Machine-learning estimates, not calculations

1. Zr2InN(0001) [P6_3/mmc]/Ba2CaWO6(101) [I4/m] junction: ML-predicted r2SCAN+rVV10 (remark: this method failed a lab check: work of separation) interface separation energy 0.8 J m⁻²
2. ThN(100) [Fm-3m]/NdZn(111) [Pm-3m] junction: ML-predicted r2SCAN+rVV10 interface separation energy 1.9 J m⁻²
3. Pbcn W2C(101) on R-3m MoB2(10-11): ML-predicted r2SCAN+rVV10 interface separation energy 5.3 J m⁻²
4. TiB(101) [Pnma]/SrCN2(01-12) [R-3m] junction: ML-predicted r2SCAN+rVV10 (remark: this method failed a lab check: work of separation) interface separation energy 1.5 J m⁻²
5. BaTiO3(100) [Amm2]/Si(111) [Fd-3m] junction: ML-predicted r2SCAN+rVV10 interface separation energy 2 J m⁻²
6. V6C5(0001) [P3_112]/LaPd3(111) [Pm-3m] junction: ML-predicted r2SCAN+rVV10 interface separation energy 3.3 J m⁻²
7. Ni3B(001) [Pnma]/NiSb2(010) [Pnnm] junction: ML-predicted r2SCAN+rVV10 interface separation energy 2.9 J m⁻²
8. NbP(103) [I4_1md]/Nd(0001) [P6_3/mmc] junction: ML-predicted r2SCAN+rVV10 interface separation energy 2.8 J m⁻²